formula  space group  functional  plasma frequency [eV]
TaAu5Al2  I4/mmm, No. 139  ML-r²SCAN  4.7
TaRu27Si26  Pm-3m, No. 221  ML-r²SCAN  4.2
Hf2ScCu2  P6122, No. 178  ML-r²SCAN  2.2
YNb2Ir2  I4/mmm, No. 139  ML-r²SCAN  4.3
CaNi4Sn2  I4/mcm, No. 140  ML-r²SCAN  3.6
ThTa4SiPt2  P2/m, No. 10  ML-r²SCAN  3.4
CaZr2Rh3  P4mm, No. 99  ML-r²SCAN  4.0
V3NiIr2  Cmmm, No. 65  ML-r²SCAN  4.7
AuMgTe2  Amm2, No. 38  ML-r2SCAN+rVV10  4.5
La12Pt6Rh  Im-3, No. 204  ML-r²SCAN  1.9
HfNb3Al2C2  P3m1, No. 156  ML-r²SCAN  3.7
La8SiBi4Te3  R-3m, No. 166  ML-r2SCAN+rVV10  3.0